# ML estimates for real and hypothetical materials (not simulated directly)

an ML model of the study of adsorption in HSE06 (starting from r2SCAN's structures) run on BaU2V9Si6O30 in Fmm2, (010) surface finished: adsorption energy of H by HSE06 = -0.82 eV
ML-RPBE run on In3Sn in Pmmn, no. 59, (001) slab finished: adsorption energy of OH by RPBE = 0.38 eV